amorphous Sb14As25Te41S20
functional: ML-r2SCAN
remark: a learned potential made the glass
ε_s: 26